The (11-26) surface of NbSe3Al6Ge2 (R-3m) was studied in ML-r2SCAN, where its γ$_{surf}$ equals 0.56 J/m². Sr$_{2}$Ir$_{4}$SiGe$_{3}$ (P4mm) was studied in ML-r2SCAN, where its ω$_{p}$ equals 3.74 eV. SrCe$_{2}$Sn$_{2}$Sb$_{6}$ (P$\bar{6}$2m) was studied in ML-r2SCAN+rVV10, where its ΔE$_{f}$ equals -0.67 eV/atom. Within an ML model of a dielectric-dependent hybrid + spin-orbit coupling, the CaHfO$_{3}$–La$_{0.5}$Y$_{0.5}$Al$_{0.25}$Lu$_{0.75}$O$_{3}$ heterointerface, (001) orientation, at the in-plane lattice constant of Ba$_{0.5}$Ca$_{0.5}$Sn$_{0.75}$Ti$_{0.25}$O$_{3}$ (remark: this method failed a lab check) is found to have an E$_{c}$(La$_{0.5}$Y$_{0.5}$Al$_{0.25}$Lu$_{0.75}$O$_{3}$) - E$_{c}$(CaHfO$_{3}$) of 0.69 eV. LiF(001) with a Ga(010) overlayer was studied in ML-r2SCAN+rVV10 with HSE06 band edges, where its n-type Schottky barrier height equals 6.44 eV. The (112) surface of Ti2Fe3Ge (Pmm2) was studied in ML-r2SCAN, where its γ$_{surf}$ equals 2.16 J/m². Within ML-r2SCAN+rVV10, BaTb$_{2}$S$_{4}$ (Pnma) is found to have an electron effective mass of 0.51 m₀. Within ML-HSE06, Cs$_{6}$NiF$_{8}$ (Fm$\bar{3}$m) is found to have a ΔE$_{f}$ of -2.64 eV/atom. Within ML-r2SCAN+rVV10 with HSE06 band edges, Pm-3m LuMg(110) on P21 Te2O5(001) (remark: this method failed a lab check) is found to have an n-type Schottky barrier height of 0.41 eV. Fd$\bar{3}$m PrMg$_{2}$(110) deposited on Fd$\bar{3}$m La$_{2}$Hf$_{2}$O$_{7}$(110) was studied in ML-r2SCAN+rVV10 with HSE06 band edges (remark: this method failed a lab check; 4f levels left out), where its n-type Schottky barrier height equals 1.45 eV. the In$_{0.0625}$Al$_{0.25}$Ga$_{0.6875}$N–In$_{0.125}$Al$_{0.625}$Ga$_{0.25}$N heterointerface, (0001) orientation, at the in-plane lattice constant of In$_{0.1875}$Ga$_{0.8125}$N was studied in ML-HSE06 + spin-orbit coupling (remark: this method failed a lab check), where its E$_{v}$(In$_{0.0625}$Al$_{0.25}$Ga$_{0.6875}$N) - E$_{v}$(In$_{0.125}$Al$_{0.625}$Ga$_{0.25}$N) equals 0.14 eV. P4/mmm TiAlN$_{2}$(110) [rock salt (100)] on top of Pnnm RuSb$_{2}$(010) was studied in ML-r2SCAN+rVV10 (remark: this method failed a lab check), where its ideal work of separation equals 1.02 J/m². Sn$_{5}$ZrTi$_{4}$S$_{15}$ (P2$_{1}$/c) was studied in ML-HSE06, where its ΔE$_{f}$ equals -1.09 eV/atom. Li on Ca's site in Ca4Al2Si2O11 (C2) was studied in ML-HSE06 (remark: further charges may be stable), where its ε(−/0) − E$_{v}$ equals 0.70 eV. Within ML-r2SCAN+rVV10 with HSE06 band edges, single-layer MoSe$_{2}$ in contact with Rh(111) (remark: this method failed a lab check) is found to have an n-type Schottky barrier height of 0.92 eV. The (20-1) surface of NiCr2S4 (C2/m) was studied in ML-r2SCAN, where its ionization potential equals 5.65 eV.